Machine-learning estimates, not calculations

- Sc (0001) on top of Zr-terminated SrZrO3 (101): estimated r2SCAN+rVV10 (remark: this method failed a lab check: a work of adhesion's change between two substrates) work of separation 1.95 J m-2
- Fm-3m HfO2(111) on I4/mmm La2O2Te(101): estimated r2SCAN+rVV10 work of separation 0.72 J m-2
- cubic TaIr3 (110) covered by cubic Al (111): estimated r2SCAN+rVV10 work of separation 5.1 J m-2
- cubic CdTe (110) covered by cubic Cu (111): estimated r2SCAN+rVV10 (remark: this method failed a lab check: work of separation) work of separation 1.14 J m-2
- Li (110) on top of TaB (101): estimated r2SCAN+rVV10 (remark: this method has passed no lab check, and failed one on pairs that react) work of separation 2.26 J m-2
- tetragonal InPS4 (100) covered by tetragonal NbGa3 (101): estimated r2SCAN+rVV10 (remark: this method failed a lab check: work of separation) work of separation 1.47 J m-2
- cubic ZrB12 (111) covered by hexagonal Ti3AlC2 (0001): estimated r2SCAN+rVV10 work of separation 8.31 J m-2
- cubic Cu3VS4 (110) covered by cubic VRh3 (110): estimated r2SCAN+rVV10 (remark: this method failed a lab check: work of separation) work of separation 2.85 J m-2
- cubic PdCu3 (110) covered by cubic RhSi (110): estimated r2SCAN+rVV10 work of separation 3.42 J m-2
- cubic ThSe (100) covered by hexagonal RhTe (10-10): estimated r2SCAN+rVV10 work of separation 1.7 J m-2
- hexagonal C (0001) covered by orthorhombic BaAg2 (121): estimated r2SCAN+rVV10 work of separation 0.52 J m-2
- Pnma Ru2Si(010) on P-6m2 WN(0001): estimated r2SCAN+rVV10 work of separation 5.93 J m-2